# ML estimates for possibly hypothetical materials

When amorphous Sr91Hf9 oxide is calculated with ML-r²SCAN+rVV10 (remark: a learned potential made the glass), the formation energy relative to the pure elements is -3.03 eV atom⁻¹.
When amorphous Si46Hf40P14 oxide is calculated with ML-r²SCAN+rVV10 (remark: a learned potential made the glass), the formation energy relative to the pure elements is -3.15 eV atom⁻¹.
When amorphous Sn45Al32Ge12Ga11 oxide is calculated with ML-r²SCAN+rVV10 (remark: a learned potential made the glass), the formation energy relative to the pure elements is -2.17 eV atom⁻¹.
We ran ML-r²SCAN+rVV10 on a-Ta0.63H0.37 (ρ = 1.944 g/cm³) (remark: a learned potential made the glass) and found that its formation energy relative to the pure elements is -0.02 eV atom⁻¹.
When amorphous silicon calcium hafnium oxynitride (Ca/(Si+Ca+Hf) = 0.15, Hf/(Si+Ca+Hf) = 0.07, N/(N+O) = 0.55) is calculated with ML-r²SCAN+rVV10 (remark: a learned potential made the glass), the formation energy relative to the pure elements is -1.99 eV atom⁻¹.
We ran ML-r²SCAN+rVV10 on a-La0.56Al0.32Zr0.07Hf0.05O1.56 (remark: a learned potential made the glass) and found that its formation energy relative to the pure elements is -3.59 eV atom⁻¹.
We ran ML-r²SCAN+rVV10 on amorphous Ni87P13 oxide (remark: a learned potential made the glass) and found that its formation energy relative to the pure elements is -1.72 eV atom⁻¹.
We ran ML-r²SCAN+rVV10 on a-Ni0.31B0.29H0.4 (ρ = 2.288 g/cm³) (remark: a learned potential made the glass) and found that its formation energy relative to the pure elements is 0.14 eV atom⁻¹.
We ran ML-r²SCAN+rVV10 on a-Sn0.57In0.27Ga0.16O1.78 (remark: a learned potential made the glass) and found that its formation energy relative to the pure elements is -1.79 eV atom⁻¹.
We ran ML-DFT-r2SCAN on Zr0.64Ta0.19Hf0.06P0.11 metallic glass (remark: a learned potential made the glass) and found that its formation energy relative to the pure elements is -0.20 eV atom⁻¹.
When a-Si0.1As0.05Te0.32S0.53 is calculated with ML-r²SCAN+rVV10 (remark: a learned potential made the glass), the formation energy relative to the pure elements is -0.16 eV atom⁻¹.
We ran ML-r²SCAN+rVV10 on a-B0.83Lu0.17O1.5 (remark: a learned potential made the glass) and found that its formation energy relative to the pure elements is -2.78 eV atom⁻¹.
We ran ML-r²SCAN+rVV10 on amorphous Si79Al13Sr8 oxynitride with 13% N (remark: a learned potential made the glass) and found that its formation energy relative to the pure elements is -2.75 eV atom⁻¹.
When a-Zn0.81P0.1In0.09O1.2 is calculated with ML-r²SCAN+rVV10 (remark: a learned potential made the glass), the formation energy relative to the pure elements is -1.75 eV atom⁻¹.
When amorphous Si83La17 oxynitride with 60% N is calculated with ML-r²SCAN+rVV10 (remark: a learned potential made the glass), the formation energy relative to the pure elements is -1.92 eV atom⁻¹.
When amorphous silicon aluminum oxynitride (Al/(Si+Al) = 0.4, N/(N+O) = 0.2) is calculated with ML-r²SCAN+rVV10 (remark: a learned potential made the glass), the formation energy relative to the pure elements is -2.60 eV atom⁻¹.
We ran ML-r²SCAN+rVV10 on a-Si0.6Hf0.3Y0.1O1.95 (remark: a learned potential made the glass) and found that its formation energy relative to the pure elements is -3.25 eV atom⁻¹.
We ran ML-r²SCAN+rVV10 on a-Si0.53B0.3Zr0.17O1.85 (remark: a learned potential made the glass) and found that its formation energy relative to the pure elements is -2.94 eV atom⁻¹.
We ran ML-r²SCAN+rVV10 on a-Si0.7Hf0.3O2 (remark: a learned potential made the glass) and found that its formation energy relative to the pure elements is -3.15 eV atom⁻¹.
We ran ML-r²SCAN+rVV10 on amorphous Sn11S89 (remark: a learned potential made the glass) and found that its formation energy relative to the pure elements is -0.03 eV atom⁻¹.
We ran ML-r²SCAN+rVV10 on a-Ta0.51Zr0.26Al0.16Si0.07O2.175 (remark: a learned potential made the glass) and found that its formation energy relative to the pure elements is -3.19 eV atom⁻¹.
When Mo0.46Zr0.42Co0.12 metallic glass is calculated with ML-DFT-r2SCAN (remark: a learned potential made the glass), the formation energy relative to the pure elements is 0.14 eV atom⁻¹.
We ran ML-r²SCAN+rVV10 on a-Ge0.21As0.35Te0.44 (remark: a learned potential made the glass) and found that its formation energy relative to the pure elements is 0.08 eV atom⁻¹.
We ran ML-r²SCAN+rVV10 on amorphous Hf64Co36 oxide (remark: a learned potential made the glass) and found that its formation energy relative to the pure elements is -3.16 eV atom⁻¹.